- Ni9GaSi2 (P4/mmm): ML-DFT (r2SCAN) stiffness matrix element C33 329 GPa
- Na2MnTiO4 (Pc): ML-r²SCAN+U stiffness matrix element C33 99 GPa
- CsV3WO11 (C2): ML-DFT (r2SCAN) stiffness matrix element C33 58 GPa
- La2Ni4AgBi3 (P-4m2): ML-DFT (r2SCAN) stiffness matrix element C33 128 GPa
- VMn2Zn (P4/mmm): ML-DFT (r2SCAN) stiffness matrix element C33 164 GPa
- Mn2(PO4)Cl (C2/c): ML-r²SCAN+U stiffness matrix element C33 137 GPa
- In6Se7 (P2_1/m): ML-r²SCAN+rVV10 stiffness matrix element C33 62 GPa
- PdV (P4/mmm): ML-DFT (r2SCAN) stiffness matrix element C33 291 GPa